Estimates, from a fitted model

Columns: ML-estimated E_g [electron volts]; ML-estimated thermal conductivity [W/(cm K)]; ML-estimated bulk modulus [GPa]
Bi0.19Y0.81VO4: 3.10 0.0402 129
YGeSbSe: 0.48 0.0238 58
SrLiP: 2.10 0.0354 46.4
SnH5CI2.16Br0.84Ge2: 2.18 0.0087 12.6
CaPbN2: 1.31 0.084 106
CuNaO4V: 2.00 0.0254 70
MnH8N4Ge2: 3.32 0.0257 27.6
YVS2O8: 2.78 0.0249 51